# Predictions of a model fitted to DFT for known or invented materials (not first-principles results)

Formula & Space group & Case & Functional & Remark & Result \\
\hline
Ba2Hf3O8 & C2/m & - & ML-r2SCAN+rVV10 & - & G 42.7 GPa \\
W4PCl11 & P1 & W on the P site (W_P) & ML-HSE06 & further charges may be stable & acceptor ionization energy (0/-1) 1.68 eV \\
YNi9Si2 & P4/mbm & (201) surface & ML-r²SCAN & - & DFT-r2SCAN COOH adsorption energy -2.09 eV \\
GeO2(10-11) [P3_121]/InS(010) [Pnnm] interface & - & - & ML-r2SCAN+rVV10 with HSE06 band edges & - & valence band offset (GeO2 relative to InS) -3.00 eV \\
zinc blende-structured BN(110) with an Ag(111) overlayer & - & - & ML-r2SCAN+rVV10 with HSE06 band edges & - & electron barrier height 2.07 eV \\
CsK2YNb2O8 & P-3 & O vacancy & ML-r2SCAN with HSE06 band edges & further charges may be stable & ε(+1/0) − E_v 3.93 eV \\
junction between InGaN (37.5% In) and InAlN (12.5% In) (substrate: Al0.125Ga0.875N(0001)) & - & - & ML-HSE06+SOC & this method failed a lab check & conduction band offset (In0.125Al0.875N relative to In0.375Ga0.625N) 1.57 eV \\
Zr(10-11) [P6_3/mmc]/Pd2B(010) [Pnnm] interface & - & - & ML-r2SCAN+rVV10 & this method failed a lab check & interfacial work of separation 3.87 J/m2 \\